Estimates, from a fitted model

% Lu$_{2}$Ga$_{4}$O$_{9}$ (lutetium gallium oxide): ML-estimated Debye temperature = 463 K
% R-3c Ba3CoIrO6: ML-estimated Debye temperature = 222 K
% HfAg$_{2}$In intermetallic: ML-estimated Debye temperature = 201 K
% NdCoC$_{2}$ (neodymium cobalt carbide): ML-estimated Debye temperature = 428 K